Machine-learning estimates, not calculations

ML-estimated r²SCAN+rVV10 gives Ag(111) deposited on TaNi₃(100) a W_sep of 3 J m-2. ML-estimated r²SCAN+rVV10 gives NdCd(110) deposited on ZrSe₃(001) (remark: this method failed a lab check: work of separation) a W_sep of 1.8 J m-2.